{"compound": "LaVO₄ (lanthanum vanadate)", "space_group": "I4₁/amd", "system": "interstitial H atom", "method": "ML-r2SCAN with HSE06 band edges", "remark": "further charges may be stable", "(+/0) donor level above the valence band [eV]": 3.5}
{"compound": "Ca₂MnO₄ (dicalcium manganate)", "space_group": "Cmce", "system": "pair of Ca_Mn and Mn_Ca antisite defects, charge: 0", "method": "ML-r2SCAN", "E_f (close antisite pair) [eV]": 4.6}
{"compound": "β-Ga2O3/β-Al1.5Ga0.5O3 on β-Ga2O3(−201)", "method": "an ML model of a dielectric-dependent hybrid + spin-orbit coupling", "remark": "this method failed a lab check", "CBM of β-Al₁.₅Ga₀.₅O₃ relative to β-Ga₂O₃ [eV]": 1.2}
{"compound": "amorphous SiO₂/HfO₂ interface modified by an oxide layer of 50 at.% Ba and 50 at.% W on a cation basis", "method": "ML-r2SCAN", "remark": "a learned potential made the glass; this method failed a lab check; the HfO2 is largely crystalline", "Vth change [V]": -0.82}